Estimates for ideal, clean interfaces

Formula & Method & Remark & Result \\
\hline
Mo2N(100)–Co(0001) interface & ML-estimated r2SCAN+rVV10 & this method has passed no lab check, and failed one on pairs that react & work of separation (WoS) 3.74 J m⁻² \\
R-3m PtCoO2(01-12) on P63/mmc Ti2GaC(0001) & ML-estimated r2SCAN+rVV10 & - & work of interfacial separation 4.89 J m⁻² \\
TiAlN2(001) [rock salt (100)]/K2MgH4(001) junction & ML-estimated r2SCAN+rVV10 & this method failed a lab check: work of separation & work of interfacial separation 0.88 J m⁻² \\
Cu(100)/ScGe(111) junction & ML-estimated r2SCAN+rVV10 & - & work of interfacial separation 2.36 J m⁻² \\
Ti5Se4(110)/TaNi3(100) junction & ML-estimated r2SCAN+rVV10 & - & work of interfacial separation 2.25 J m⁻² \\
TaN-terminated Ta2N(10−11)–Ce(001) interface & ML-estimated r2SCAN+rVV10 & this method has passed no lab check, and failed one on pairs that react & work of separation (WoS) 3.08 J m⁻² \\
TaSb2(10-1)/InSbS3(001) junction & ML-estimated r2SCAN+rVV10 & this method failed a lab check: work of separation & work of interfacial separation 0.6 J m⁻² \\
V-terminated SrVO3(001)–Co(0001) interface & ML-estimated r2SCAN+rVV10 & this method has passed no lab check, and failed one on pairs that react & work of separation (WoS) 1.97 J m⁻² \\
MoSi2(001)–K(110) interface & ML-estimated r2SCAN+rVV10 & this method has passed no lab check, and failed one on pairs that react & work of separation (WoS) 1.05 J m⁻² \\
cubic ZnS(100)/ScTaO4(110) junction & ML-estimated r2SCAN+rVV10 & - & work of interfacial separation 0.78 J m⁻² \\
Sr2Ru3O10(10-1)/orthorhombic SrZrO3(010) junction & ML-estimated r2SCAN+rVV10 & this method failed a lab check: work of separation & work of interfacial separation 1.79 J m⁻² \\
rhombohedral CuAlO2(01-12)/ZnGa2Te4(100) junction & ML-estimated r2SCAN+rVV10 & - & work of interfacial separation 0.33 J m⁻² \\
NaNO3(10-11)/cubic ZrO2(110) junction & ML-estimated r2SCAN+rVV10 & - & work of interfacial separation 0.74 J m⁻² \\
Ti-terminated Ti2SnC(0001)–Pd(111) interface & ML-estimated r2SCAN+rVV10 & this method has passed no lab check, and failed one on pairs that react & work of separation (WoS) 5.48 J m⁻² \\
BaSnO3(100)/Gd3BiO3(100) junction & ML-estimated r2SCAN+rVV10 & - & work of interfacial separation 1.73 J m⁻² \\
Pd4Se(100)/LaScO3(100) junction & ML-estimated r2SCAN+rVV10 & this method failed a lab check: work of separation & work of interfacial separation 1.37 J m⁻² \\
MgB2(10-11)/YbHg(100) junction & ML-estimated r2SCAN+rVV10 & - & work of interfacial separation 2.01 J m⁻² \\
ThSe(100)/WTe2(001) junction & ML-estimated r2SCAN+rVV10 & - & work of interfacial separation 0.83 J m⁻² \\
HfRu(100)/BaGeF6(10-10) junction & ML-estimated r2SCAN+rVV10 & this method failed a lab check: work of separation & work of interfacial separation 2.6 J m⁻² \\
Ti3SiC2(0001)/WC(10-11) junction & ML-estimated r2SCAN+rVV10 & - & work of interfacial separation 4.97 J m⁻² \\
LaNi2(111)/GeSb2Te4(0001) junction & ML-estimated r2SCAN+rVV10 & this method failed a lab check: work of separation & work of interfacial separation 1.65 J m⁻² \\
Ti3SiC2(0001)/HfN(100) junction & ML-estimated r2SCAN+rVV10 & - & work of interfacial separation 2.95 J m⁻² \\
Pm-3m ThTe(110) on P-421c Pd4Se(110) & ML-estimated r2SCAN+rVV10 & - & work of interfacial separation 3.66 J m⁻² \\
C2/m Sr2Ru3O10(100) on P63/mmc CuS(0001) & ML-estimated r2SCAN+rVV10 & - & work of interfacial separation 0.98 J m⁻² \\
Ag(110)/TaVO5(100) junction & ML-estimated r2SCAN+rVV10 & this method failed a lab check: work of separation & work of interfacial separation 0.46 J m⁻² \\
CoPt(001)/ZrIr3(111) junction & ML-estimated r2SCAN+rVV10 & - & work of interfacial separation 4.67 J m⁻² \\
VIr3(100)/Cu6Sn5(001) junction & ML-estimated r2SCAN+rVV10 & - & work of interfacial separation 4.13 J m⁻² \\
P63/mmc Mg(10-11) on P-3m1 Pr2O2Se(01-11) & ML-estimated r2SCAN+rVV10 & this method failed a lab check: work of separation & work of interfacial separation 0.86 J m⁻² \\
YCo5(10-10)/Ni3N(10-11) junction & ML-estimated r2SCAN+rVV10 & - & work of interfacial separation 4.09 J m⁻² \\
Ru2B3(10-10)/MoP(0001) junction & ML-estimated r2SCAN+rVV10 & - & work of interfacial separation 5.9 J m⁻² \\
Pd4S(110)/Y2BiO2(101) junction & ML-estimated r2SCAN+rVV10 & - & work of interfacial separation 2.58 J m⁻² \\
Ni(100)/Sn(100) junction & ML-estimated r2SCAN+rVV10 & - & work of interfacial separation 3.08 J m⁻² \\